Machine-learning estimates, not calculations

formula & theory & remark & interfacial work of separation [J/m2] \\
\hline
film of rhombohedral NaYS$_{2}$ (0001) on tetragonal Ba$_{2}$ZnN$_{2}$ (110) & surrogate r²SCAN+rVV10 & - & 0.61 \\
film of trigonal TiSe$_{2}$ (0001) on orthorhombic Zr$_{2}$Se (010) & surrogate r²SCAN+rVV10 & - & 1.95 \\
P63/mmc Mg(0001) on Pnma NdScO3(100) & surrogate r²SCAN+rVV10 & this method failed a lab check: work of separation & 1.04 \\
film of cubic SrMg (111) on face-centered cubic Al (100) & surrogate r²SCAN+rVV10 & - & 1.67 \\
P4/mmm BaNb4O6(001) on Fd-3m Ge(111) & surrogate r²SCAN+rVV10 & this method failed a lab check: work of separation & 1.15 \\
film of CsCl-type YAg (100) on rhombohedral KLaO$_{2}$ (10$\bar{1}$4) & surrogate r²SCAN+rVV10 & this method failed a lab check: work of separation & 1.47 \\
film of hexagonal AuSn (10$\bar{1}$0) on tetragonal CdSnP$_{2}$ (110) & surrogate r²SCAN+rVV10 & this method failed a lab check: work of separation & 1.35 \\
I4/mcm Ta5Si3(101) on Pbcn CaNb2O6(100) & surrogate r²SCAN+rVV10 & this method failed a lab check: work of separation & 1.47 \\
Fm-3m Cu(111) on P63/mmc InSe(0001) & surrogate r²SCAN+rVV10 & this method failed a lab check: work of separation & 0.8 \\
Fd-3m PrMg2(110) on Pmc21 ScAlN2(110) [wurtzite (10-10)] & surrogate r²SCAN+rVV10 & this method failed a lab check: work of separation & 2.02 \\
Im-3m Nb(110) on P63/mmc AuSn(0001) & surrogate r²SCAN+rVV10 & - & 3.31 \\
I4/mcm Ta2B(211) on Fm-3m LaSe(100) & surrogate r²SCAN+rVV10 & - & 2.2 \\
film of monoclinic SrAl$_{4}$O$_{7}$ (100) on TiO$_{2}$ (101) (P4$_{2}$/mnm) & surrogate r²SCAN+rVV10 & - & 1.09 \\
Co (0001)/C49-structured ZrSi$_{2}$ (001) & surrogate r²SCAN+rVV10 & this method has passed no lab check, and failed one on pairs that react & 3.65 \\
film of 3C-Ag (100) on tetragonal CdGeAs$_{2}$ (110) & surrogate r²SCAN+rVV10 & this method failed a lab check: work of separation & 1.3 \\
film of face-centered cubic Rh (111) on orthorhombic BaCu$_{2}$S$_{2}$ (001) & surrogate r²SCAN+rVV10 & this method failed a lab check: work of separation & 2.67 \\
film of trigonal CaZn$_{2}$As$_{2}$ (10$\bar{1}$1) on rhombohedral Al$_{2}$O$_{3}$ (0001) & surrogate r²SCAN+rVV10 & - & 1.23 \\
film of hexagonal close-packed Lu (10$\bar{1}$0) on orthorhombic Y$_{4}$C$_{5}$ (110) & surrogate r²SCAN+rVV10 & - & 2.38 \\
film of cubic V$_{3}$Si (100) on trigonal HfSe$_{2}$ (0001) & surrogate r²SCAN+rVV10 & this method failed a lab check: work of separation & 1.43 \\
film of B2 YbIn (111) on cubic Laves phase YRh$_{2}$ (111) & surrogate r²SCAN+rVV10 & - & 3.1 \\
P42/mnm MoO2(100) on I4/mmm VNi3(112) & surrogate r²SCAN+rVV10 & - & 2.52 \\
film of hexagonal NbSe$_{2}$ (0001) on chalcopyrite CuAlTe$_{2}$ (001) & surrogate r²SCAN+rVV10 & this method failed a lab check: work of separation & 0.21 \\
film of rock-salt NbN (100) on orthorhombic BaPd (010) & surrogate r²SCAN+rVV10 & - & 0.98 \\
film of hexagonal Co (10$\bar{1}$0) on orthorhombic Rb$_{2}$ZnCl$_{4}$ (011) & surrogate r²SCAN+rVV10 & this method failed a lab check: work of separation & 0.63 \\